Properties predicted by machine learning for real and hypothetical materials:

## Ce1 In1 Pt4 (space group F-43m, #216)
ML-r2SCAN results
abs(P(EF)): 24.5 %

## CaIr3B2 (space group P-4m2)
ML-r2SCAN results
abs(P(EF)): 3.7 %

## C3 Fe1 Mg2 (space group P-3m1, #164)
ML-r²SCAN+rVV10 results
abs(P(EF)): 0.7 %

## Ba2 Nb5 O12 V3 (space group Cmmm, #65)
ML-r2SCAN results
abs(P(EF)): 0.8 %

## Mo3Ni3Pd (space group Cmmm)
ML-r2SCAN results
abs(P(EF)): 3.1 %

## As8 Co1 Fe7 Na8 (space group P-4m2, #115)
ML-r2SCAN results
abs(P(EF)): 1.1 %

## C4 Os1 W3 (space group P-6m2, #187)
ML-r2SCAN results
abs(P(EF)): 4.2 %

## Co3 Ge2 Mn1 (space group Pmma, #51)
ML-r2SCAN results
abs(P(EF)): 6.6 %